Surrogate-model predictions

According to ML-estimated HSE06, the Cd_{Al}-Si_{Al} associate in wurtzite AlN [P63mc] has a binding energy Eb for neutral defects (positive = bound) of 5.37 eV. At the ML-predicted HSE06 level, the P_{O}-Sc_{La} associate in hexagonal La2O3 [P-3m1] shows a binding energy Eb for P_{O}[5+] + Sc_{La}[0] ⇌ (P_{O}-Sc_{La})[5+] (positive = bound) of 1.27 eV. At the ML-estimated HSE06 level, Cu on Hf's site next to Si on Hf's site in HfSiO4 [I41/amd] shows a binding energy Eb for Cu_{Hf}[3-] + Si_{Hf}[-] ⇌ (Cu_{Hf}-Si_{Hf})[4-] (positive = bound) of -0.24 eV. According to ML-HSE06, the P_{Hf}-F_{i} associate in monoclinic HfO2 has a binding energy Eb for neutral defects (positive = bound) of 3.86 eV. According to ML-HSE06, the Sn_{Al}-Na_{i} associate in rhombohedral AlLaO3 [R-3c] has a binding energy Eb for Sn_{Al}[+] + Na_{i}[+] ⇌ (Sn_{Al}-Na_{i})[2+] (positive = bound) of -0.08 eV. At the surrogate HSE06 level, Sn on C's site next to interstitial C in 4H-SiC [P63mc] shows a binding energy Eb for neutral defects (positive = bound) of 0.85 eV. According to estimated HSE06, the Cd_{Si}-Cd_{Si} associate in α-quartz SiO2 [P3221] has a binding energy Eb for Cd_{Si}[2-] + Cd_{Si}[-] ⇌ (Cd_{Si}-Cd_{Si})[3-] (positive = bound) of -0.88 eV. At the estimated HSE06 level, the Nb_{Mg}-H_{i} associate in rock-salt MgO shows a binding energy Eb for Nb_{Mg}[0] + H_{i}[-] ⇌ (Nb_{Mg}-H_{i})[-] (positive = bound) of 0.84 eV. According to ML-estimated HSE06, Na on Ge's site next to Sn on Ge's site in diamond-cubic Ge [Fd-3m] has a binding energy Eb for Na_{Ge}[-] + Sn_{Ge}[0] ⇌ (Na_{Ge}-Sn_{Ge})[-] (positive = bound) of 0.38 eV. At the ML-predicted HSE06 level, the Sc_{Zr}-Li_{i} associate in baddeleyite (ZrO2) shows a binding energy Eb for EF = Ev + Eg/2 (positive = bound) of 0.48 eV. According to estimated HSE06, the V_{C}-N_{i} associate in cubic C [Fd-3m] has a binding energy Eb for p-type limit, EF = Ev (positive = bound) of 5.62 eV. According to ML-HSE06, Cd on Ca's site next to In on Ca's site in CaF2 [Fm-3m] has a binding energy Eb for Cd_{Ca}[0] + In_{Ca}[-] ⇌ (Cd_{Ca}-In_{Ca})[-] (positive = bound) of 0.41 eV. At the ML-estimated HSE06 level, the Sn_{In}-Zr_{In} associate in zinc-blende InP shows a binding energy Eb for Sn_{In}[+] + Zr_{In}[+] ⇌ (Sn_{In}-Zr_{In})[2+] (positive = bound) of -0.28 eV. According to ML-estimated HSE06, Se on O's site next to interstitial Mn in cubic Sc2O3 [Ia-3] has a binding energy Eb for Se_{O}[0] + Mn_{i}[2+] ⇌ (Se_{O}-Mn_{i})[2+] (positive = bound) of 0.39 eV. At the surrogate HSE06 level, the Zr_{Ga}-Cu_{i} associate in beta-Ga2O3 shows a binding energy Eb for Zr_{Ga}[+] + Cu_{i}[-] ⇌ (Zr_{Ga}-Cu_{i})[0] (positive = bound) of 0.88 eV. According to ML-predicted HSE06, the Mn_{Ga}-Re_{Ga} associate in wurtzite GaN has a binding energy Eb for neutral defects (positive = bound) of 1.88 eV. According to estimated HSE06, the F_{Si}-Re_{Ge} associate in zinc-blende SiGe (ordered alloy) has a binding energy Eb for n-type limit, EF = Ec (positive = bound) of 1.82 eV. According to ML-HSE06, the C_{N}-Sr_{B} associate in cubic BN has a binding energy Eb for C_{N}[-] + Sr_{B}[0] ⇌ (C_{N}-Sr_{B})[-] (positive = bound) of 0.44 eV. At the estimated HSE06 level, As on O's site next to Se on O's site in ZrSiO4 [I41/amd] shows a binding energy Eb for As_{O}[-] + Se_{O}[0] ⇌ (As_{O}-Se_{O})[-] (positive = bound) of 0.4 eV. At the ML-estimated HSE06 level, Ag on Ga's site next to Zn on Ga's site in zinc-blende GaSb [F-43m] shows a binding energy Eb for Ag_{Ga}[-] + Zn_{Ga}[-] ⇌ (Ag_{Ga}-Zn_{Ga})[2-] (positive = bound) of -0.18 eV. According to ML-estimated HSE06, the Mg_{Ge}-Cl_{i} associate in hexagonal GeO2 has a binding energy Eb for Mg_{Ge}[0] + Cl_{i}[+] ⇌ (Mg_{Ge}-Cl_{i})[+] (positive = bound) of 1.72 eV. According to ML-estimated HSE06, Ag on Zn's site next to Be on Zn's site in wurtzite ZnO [P63mc] has a binding energy Eb for neutral defects (positive = bound) of 0.32 eV. According to ML-HSE06, interstitial H next to interstitial Ni in diamond cubic Si [Fd-3m] has a binding energy Eb for H_{i}[+] + Ni_{i}[0] ⇌ (H_{i}-Ni_{i})[+] (positive = bound) of 0.26 eV. At the estimated HSE06 level, the Nb_{Si}-Zn_{Si} associate in sinoite (Si2N2O) shows a binding energy Eb for EF = Ev + Eg/2 (positive = bound) of 1.68 eV. According to surrogate HSE06, the Ga_{Hf}-Ti_{Zr} associate in monoclinic ZrHfO4 [Pc] (ordered alloy) has a binding energy Eb for neutral defects (positive = bound) of 0.22 eV. At the estimated HSE06 level, the O_{As}-Li_{i} associate in zinc-blende GaAs [F-43m] shows a binding energy Eb for O_{As}[+] + Li_{i}[+] ⇌ (O_{As}-Li_{i})[2+] (positive = bound) of -0.14 eV. According to surrogate HSE06, As on Se's site next to Sb on W's site in 2H-WSe2 [P63/mmc] has a binding energy Eb for As_{Se}[0] + Sb_{W}[-] ⇌ (As_{Se}-Sb_{W})[-] (positive = bound) of -0.05 eV. At the surrogate HSE06 level, the Al_{W}-Si_{S} associate in 2H-WS2 shows a binding energy Eb for neutral defects (positive = bound) of 0.74 eV. According to ML-predicted HSE06, the P_{Al}-Zr_{Al} associate in corundum (Al2O3) has a binding energy Eb for p-type limit, EF = Ev (positive = bound) of -0.55 eV. At the ML-estimated HSE06 level, C on Y's site next to Si on Y's site in cubic Y2O3 [Ia-3] shows a binding energy Eb for neutral defects (positive = bound) of 3.1 eV. At the ML-estimated HSE06 level, the S_{O}-F_{i} associate in monoclinic ZnGaInO4 [P2/m] (ordered alloy) shows a binding energy Eb for S_{O}[2+] + F_{i}[+] ⇌ (S_{O}-F_{i})[3+] (positive = bound) of 2.52 eV. According to ML-predicted HSE06, the N_{O}-Si_{Ti} associate in anatase TiO2 has a binding energy Eb for n-type limit, EF = Ec (positive = bound) of 0.11 eV.